Estimates, from a fitted model

compound | ML-estimated modulus of rigidity [gigapascals]
Ge2Pd: 35.1
K₂Gd₂Sb₂O₇: 25.3
Co2W: 126
RuSeO₄: 30.5
SrLa₂Al₂O₇: 98
C2/c Rb2Zn2Se3: 13.9
TiSiO4: 89
AlHI₄: 4.43
Ti₀.₈₁₆Ni₀.₂₀₄O₂: 81
Ti₆AlSiFe₄: 76
TiGe₁.₉₃Al₀.₀₇: 82
monoclinic Ni₃Ge₄ (C2/m): 61
Ti₀.₈₅Zr₀.₁₅B₁.₉₇: 252
Nb₅SiB₂: 152
Zr₃GeC₂: 116
Sc₆O: 42.2